ML-DFT-r2SCAN predicts that ordered Ba0.5Ca1.5Si [Pmc21, No. 26] has a high-frequency dielectric constant ε∞ of 13.6.
ML-r2SCAN+rVV10 with HSE06 band edges gives RbI (100)/Ge (100) a valence band discontinuity ΔEv (positive if higher in RbI) of -2.77 eV.
ML-DFT-r2SCAN gives ordered LaAuSb0.5As0.5 [P3m1, No. 156] a ΔEf of -1.16 eV/atom.
ML-DFT-HSE06 predicts that LiGa3Te5 [P213, No. 198] has a high-frequency dielectric constant ε∞ of 8.4.
an ML model of a dielectric-dependent hybrid + spin-orbit coupling predicts that the PbSn0.25Hf0.75O3/SrSnO3 heterojunction grown on PrScO3(001) (remark: this method failed a lab check) has a conduction band discontinuity ΔEc (positive if higher in SrSnO3) of -0.34 eV.
ML-r2SCAN with HSE06's shift predicts that amorphous Te60Nb29W11 oxide (remark: a learned potential made the glass; this method failed a lab check) has a predicted Tauc gap of 3.59 eV.
ML-r2SCAN+rVV10 gives monolayer WSe2 on MoSi2(110) a rigid work of separation of 0.63 J m-2.
ML-DFT-r2SCAN predicts that a Sc2Fe3Rh(10-14) slab [R-3m, No. 166] has a ΔE_CO* (r2SCAN) of -2.68 eV.